crystal  space group  theory  estimated minimum direct band gap with spin-orbit coupling [eV]
strontium calcium oxide (Sr₃Ca₂O₅)  Cmmm  ML-HSE06 hybrid DFT  4.90
Tl₂TeSe₃  Pnma  ML-r2SCAN+rVV10  0.90
KBiCr4O14  Pmmm  ML-HSE06 hybrid DFT  3.13
barium scandium tungsten oxide (Ba₃Sc₂WO₉)  P3̄m1  ML-HSE06 hybrid DFT  3.87